Estimates, from a fitted model

Columns: ML-estimated electron work function [electronvolts]; ML-estimated Vickers hardness [GPa]; ML-estimated mean atomic volume [Å³]; ML-estimated bulk modulus B [GPa]; ML-estimated total thermal conductivity [W/(m K)]
CoC6: 5.24, 28.3, 8.57, 177, 50
Al4Ti6O13: 3.55, 12.7, 10.14, 186, 5.4
La0.34Ca0.66B6: 2.63, 31.1, 9.92, 171, 30
La0.8Ba0.2B6: 2.48, 25.8, 10.49, 168, 71
EuCa3O: 2.85, 1.84, 28.8, 36.8, 1.7
Al2RbAs2: 2.43, 3.28, 26.0, 36.0, 3.9
Bi2CaS4 (Fd-3m): 4.78, 1.37, 25.6, 42.6, 1.0
La0.67Sr0.33B6: 2.55, 28.8, 10.26, 170, 52